Machine-learning estimates, not calculations

SiC, O on the C site paired with a C vacancy carrying total charge +1, 4H
functional: surrogate r2SCAN
activation energy for migration: 3.74 eV